amorphous Si48Zn35As17 oxide by ML-r2SCAN+rVV10 (remark: a learned potential made the glass) → formation energy E_f -2.33 eV atom⁻¹
gold diantimonide/germanium(111) interface by ML-r2SCAN with HSE06 band edges (remark: this method failed a lab check) → Schottky barrier Φ_n 0.65 eV
NiCr₃S₆ [R3̄] by ML-r²SCAN → formation enthalpy -0.83 eV atom⁻¹
Fe₇Co₁₂Si₈Os₅ [Pmm2], Os vacancy migration, path: the easiest by ML-r2SCAN on a learned potential's paths → migration barrier 2.68 eV